Estimated by a model fitted to DFT

ZrRu(111) (Pm$\bar{3}$m)/AlAs(100) (F$\bar{4}$3m) by ML-r2SCAN+rVV10 (remark: this method failed a lab check: work of separation) → work per unit area to separate the interface into two free surfaces 3.32 J/m2
Ti(0001)/antifluorite-structured Na$_2$O(111) interface by ML-r2SCAN+rVV10 (remark: this method failed a lab check: a work of adhesion's change between two substrates) → reversible work per unit area to separate the interface into two free surfaces 1 J/m2
MoSe$_2$(0001) (P6$_3$/mmc)/K$_2$Te(110) (Fm$\bar{3}$m) by ML-r2SCAN+rVV10 → work per unit area to separate the interface into two free surfaces 0.27 J/m2
NbPd$_3$(112) (I4/mmm)/FeCo(110) (Pm$\bar{3}$m) by ML-r2SCAN+rVV10 → work per unit area to separate the interface into two free surfaces 4.36 J/m2
CaMg$_2$Sb$_2$(10$\bar{1}$1) (P$\bar{3}$m1)/PbCl$_2$(100) (Pnma) by ML-r2SCAN+rVV10 → work per unit area to separate the interface into two free surfaces 0.35 J/m2
Na(110)/TiAl-terminated antiperovskite-structured Ti$_3$AlN(111) interface by ML-r2SCAN+rVV10 (remark: this method has passed no lab check, and failed one on pairs that react) → reversible work per unit area to separate the interface into two free surfaces 1.23 J/m2
Ag(111)/SiC(110) (zinc blende type) interface by ML-r2SCAN+rVV10 (remark: this method failed its lab check) → reversible work per unit area to separate the interface into two free surfaces 1.94 J/m2
Pm-3m HoRh(100) on P4132 Ta3Al2C(110) by ML-r2SCAN+rVV10 → work per unit area to separate the interface into two free surfaces 4.69 J/m2